Output of a DFT surrogate for real and hypothetical materials (not simulated directly)

With ML-DFT-r2SCAN, we obtain for ScSb5O14 (space group P-1) (temperature: 300) an average lattice thermal conductivity κL at room temperature without isotope scattering (Boltzmann transport equation, r2SCAN) of 20.5 W/(m·K).